# Values estimated by a neural network for possibly hypothetical materials (not first-principles results)

* BaLaSiPt3 (P-1, triclinic): ML-r2SCAN Young's modulus (Y) 65 GPa